Estimates, from a fitted model

# ML-estimated static dielectric constant; ML-estimated Young's modulus [GPa]; ML-estimated highest phonon frequency [cm-1]; ML-estimated enthalpy of formation from the elements [eV/atom]; ML-estimated average volume per atom [Å³]
K3OBr: 8.9 32.9 270 -1.59 28
IrMnO3: 14.8 179 640 -1.38 10.7
GaCrSeO6: 10.4 194 850 -1.61 10.8
NaLi6NbO6: 12.7 147 760 -2.38 9.6
CaBr2(H2O)2: 7.1 28.8 2700 -1.52 15.3
La10Cu4O19: 20.5 171 560 -3.05 14.1
ScTaGe2O6: 24.6 115 820 -2.55 13.6
RbCa4Bi3O9: 15.8 73 640 -2.23 17.2
Sr6Er2Ti4O17: 63 219 790 -3.51 13.1
CsNi4(BiO3)3: 15.1 84 680 -1.27 15.4
LiMg0.81Zn0.19PO4: 7.3 139 1200 -2.81 10.1
Nd2CdO4: 19.6 125 560 -3.01 15.5
AsCl5.9F0.1MoOP: 5.6 16.4 950 -1.05 25
CuNO2: 6.2 44.2 1400 -0.25 12.5
BaGeWO6: 15.6 113 900 -2.47 14.5
Rb2TiCo3Br12: 6.4 17.6 300 -1.15 31